Approximate values from a learned model for materials that may not exist (not calculations)

- monoclinic PdCu₂Se₃ (space group C2/m): ML-PBEsol ρ(300 K) 67 micro-ohm cm